Sc<sub>10</sub>Ga<sub>3</sub>Ge<sub>3</sub> (P-62m) by ML-DFT (r2SCAN) → ρλ figure of merit along the worst transport axis 63 ×10⁻¹⁶ Ω m²
Zr<sub>6</sub>AuC<sub>4</sub> (Cmcm) by ML-DFT (r2SCAN) → D<sub>calc</sub> 7.8 g/cm³
Cs<sub>2</sub>CuF<sub>4</sub> (1 1 0) surface (Cmce), from the bulk band edges by ML-hybrid DFT (HSE06) → EA 2.2 eV
Ba<sub>3</sub>Ni<sub>2</sub>As<sub>4</sub> (C2/m) by ML-DFT (r2SCAN) → interband imaginary permittivity ε″ at 1.25 eV 13